{"formula": "CaBi2B4O10", "sg": "P-1", "xc": "ML-HSE06 hybrid DFT", "estimated minimum direct band gap with spin-orbit coupling [eV]": 4.37}
{"formula": "pyrochlore Pt2In2O7", "xc": "ML-r2SCAN + spin-orbit coupling", "bandgap (r2SCAN, SOC included) [eV]": 2.12}